All results below come from a machine-learned surrogate that estimates what the named method would give; none is a calculation or measurement. Some random noise has been added.

For a pair of adjacent defects in Cu2O (Pn-3m) comprising a single Cl interstitial and a single Mo atom replacing Cu (remark: all defects neutral), estimated HSE06 gives the defect-pair binding energy as 1.99 eV.
For the neutral binding energy (referenced to the two isolated neutral defects, positive if pairing is favoured) of Hf at an interstitial site with P occupying one As site as its nearest neighbour in AlAs (F-43m), estimated HSE06 yields 0.6 eV.
What does estimated HSE06 give for the binding energy (cost of moving the two defects far apart, all species neutral) of a defect pair in tetragonal SrTiO3 with the Ti monovacancy next to substitutional Ta on the Ti site? 3.2 eV.
In this work, the pair stabilization energy (energy saved by combining two neutral defects into a neutral complex) for a vacancy left by a missing O atom adjacent to Ge on the Cu sublattice in cuprite Cu2O at the estimated HSE06 level is 1.0 eV.
Method: estimated HSE06; property: association energy (energy released on pairing, with all species neutral); structure: one W atom in place of a host Sn atom adjacent to W substituting for Sn in SnO2; value: -0.73 eV.
Evaluating the pairing energy (isolated neutral defects minus neutral pair, positive if bound) for monolayer WSe2 with the Fe_W substitutional defect sitting right next to a vacancy left by a missing Se atom with estimated HSE06 gives 1.5 eV.
